Estimates, from a fitted model

Columns: ML-estimated modulus of elasticity [GPa]; ML-estimated enthalpy of formation [eV/atom]; ML-estimated Debye temperature [K]; ML-estimated volume per atom [Å³/atom]
TaAgS₂O₇ (space group Cmcm), 74, -1.69, 312, 13.69
C₃Fe₂Ho₂, 170, -0.43, 386, 13.22
Si₀.₇Ge₀.₃B₀.₀₁₅C₁.₀₁₇, 410, -0.18, 935, 10.86
Zr3AlC, 210, -0.70, 442, 17.99
Er7VGe4O21, 160, -3.14, 426, 12.64
IrSeO₅, 78, -0.72, 296, 13.32
GdAl₄Pd₁₆Pt, 170, -0.65, 312, 14.94
CdBiSeO, 62, -0.84, 187, 20.8